compound  symmetry  case  method  remark  result
In0.125Al0.1875Ga0.6875P/AlxGa1−xAs (x = 0.125) heterojunction grown on AlAs0.375P0.625(001)  -  -  ML-HSE06 + spin-orbit coupling  this method failed a lab check  CBM of Al0.125Ga0.875As relative to In0.125Al0.1875Ga0.6875P 0.03 eV
Y2Te3  C2/m  neutral Y vacancy, Y-rich  ML-r2SCAN meta-GGA  -  defect formation energy 6.27 eV
orthorhombic Nb14 Ta1 Zr1  Cmmm  neutral niobium monovacancy, Nb-rich  ML-r2SCAN meta-GGA  -  defect formation energy 2.51 eV
orthorhombic CuSe2(010)/hexagonal BN(0001) interface, lattice match 2  -  -  ML-r2SCAN+rVV10 with HSE06 band edges  this method failed a lab check  n-type Schottky barrier 3.81 eV
rhombohedral Al3 Cu2 Zn7  R-3m  -  ML-r2SCAN meta-GGA  -  shear modulus of elasticity 45.9 GPa
Se47Ta31Ge22 glass  -  -  ML-r2SCAN+rVV10  a learned potential made the glass  E_form -0.52 eV/atom
rhombohedral Ga6 Ir7 Pt1 S7 Sb3  R3  -  ML-r2SCAN+rVV10  -  shear modulus of elasticity 82 GPa
orthorhombic Ag1 Ba1 S1 Te2 Y1  Cmcm  (0 1 1) facet, from the bulk band edges  ML-HSE06 hybrid DFT  -  VBM depth below vacuum 5.45 eV
Se60Si23Te9Sb8 glass  -  -  ML-r2SCAN+D3  a learned potential made the glass  E_form -0.30 eV/atom
SiO2-Ta2O5-TiO2-La2O3 glass (molar ratio 55.6:27.2:11.9:5.3)  -  -  ML-r2SCAN meta-GGA  a learned potential made the glass  E_form -3.00 eV/atom
Ta2O5-La2O3-Al2O3 glass (molar ratio 46:39:15)  -  -  ML-r2SCAN meta-GGA  a learned potential made the glass  predicted band gap Eg including band-tail states 4.05 eV
orthorhombic Mn1 Nd2 Ni1 O8 Sr2  Cmme  -  ML-r2SCAN meta-GGA  -  shear modulus of elasticity 82 GPa
monoclinic Ga1 Ge1 S3 Tl1  P2_1/m  germanium monovacancy  ML-HSE06 hybrid DFT  further charges may be stable  trap level Et − Ev (-1/0) 0.01 eV
Al2O3-SiO2-Y2O3 glass (molar ratio 32:63.9:4.1)  -  -  ML-r2SCAN meta-GGA  a learned potential made the glass  predicted band gap Eg including band-tail states 4.53 eV
monoclinic Ga2 Pd13  C2/m  -  ML-r2SCAN meta-GGA  -  incompressibility 178 GPa
amorphous P23In10Bi67  -  -  ML-r2SCAN with HSE06's shift  a learned potential made the glass; this method failed a lab check  predicted optical gap E_opt from Tauc extrapolation 0.67 eV
Sr2Pd6Bi  C2/m  (010) surface  ML-DFT-LDA  -  workfunction 3.94 eV
PbTixGe1−xO3 (x = 0.25)/PbTiO3 heterojunction grown on SrTiO3(001)  -  -  an ML model of a dielectric-dependent hybrid + spin-orbit coupling  this method failed a lab check  VBM of PbTi0.25Ge0.75O3 relative to PbTiO3 -0.24 eV
orthorhombic Al1 Cr1 Cs1 S8 Si1 Ta1  Cmcm  -  ML-r2SCAN+rVV10  -  effective mass of holes 2.65 m_e
inverse trirutile Cr2TeO6  -  (7 0 1) facet, from the bulk band edges  ML-r2SCAN+U  -  VBM depth below vacuum 7.08 eV
crystalline W3AuN4 on amorphous ZrO2  -  -  ML-r2SCAN meta-GGA  a learned potential made the glass; this method failed a lab check  EWF 4.43 eV
In2AsP  P-4m2  S on P's site  ML-r2SCAN+rVV10 with HSE06 band edges  further charges may be stable  trap level Et − Ev (-1/0) 1.25 eV
film of La0.7Al0.3O1.5 on ML MoTe2  -  -  ML-r2SCAN with hybrid band edges  a learned potential made the glass; this method failed a lab check  CBM of La0.7Al0.3O1.5 relative to MoTe2 3.02 eV
orthorhombic B3 Ta1 Ti1  Cmcm  (1 5 1) facet  ML-r2SCAN meta-GGA  -  workfunction 4.23 eV